Estimates, from a fitted model

# ML-estimated band-gap energy [eV]; ML-estimated bulk modulus K [GPa]; ML-estimated volume per atom [Å³]
ZnAs0.9Au0.1, 0.9 71 21
LaOFeTe2, 0.40 53 23
I2O7, 3.1 28.2 14.4
BaTiMoO6, 3.1 75 14.4
Ca0.03Y2.97GaO6, 5.5 153 13.4
AlSb3Se4Br10, 1.9 12.4 33
tetragonal ZnIn2Se1.16Te2.84 [I-42m, No. 121], 1.5 33.8 31
Na2SrSb2O7 [I4/mmm], 3.5 104 13.0
hexagonal NaFe(SeS3)2 [P6_3mc, No. 186], 1.5 20.7 24
Cd0.2Mn0.8Ag4Sb2S6, 1.6 39.0 22
CdTe0.8Os0.2O3, 2.6 63 14.7
As2Ge3, 0.78 49.7 21
Cs2MgC2O6, 6.4 39.6 15.5
TiLiB14, 1.3 192 7.8
Rb0.99Cs0.01Br, 7.1 14.1 41
Zn0.29Mg0.71Se, 3.6 55 25